At the ML-r2SCAN, quasi-harmonic to first order level, B8 Li1 Sr3 in P6/mmm shows an αV/3 at room temperature (r2SCAN) of 11.1 ppm/K. At the ML-r2SCAN+U level, Co3 F9 O1 Ti1 in P-31c shows a hole eff. mass of 30.9 m₀.